Estimated by a model fitted to DFT

With ML-predicted HSE06, we obtain for a nearest-neighbor pair of a Na_i interstitial and substitutional fluorine on the oxygen sublattice in polar orthorhombic HfO2 a binding energy (positive if they attract) (Fermi level at mid-gap) of -0.14 eV.
Calculations on a complex of Ag replacing a C atom and substitutional Al on the Si sublattice in 3C-SiC with surrogate HSE06 (remark: shallow levels aren't counted) yield a distance of the 0/-1 level below the conduction band of 0.78 eV.
Calculations on Al on the Zr sublattice adjacent to the N interstitial in monoclinic ZrO2 with estimated HSE06 (remark: shallow levels aren't counted) yield a 0/-2 level, VBM-referenced of 3.02 eV.
With surrogate HSE06, we obtain for a complex of C at a site normally held by O and a vacancy on the Ga sublattice at nearest-neighbour separation in β-Ga2O3 (remark: shallow levels aren't counted) a -1/-3 level relative to the VBM of 4.07 eV.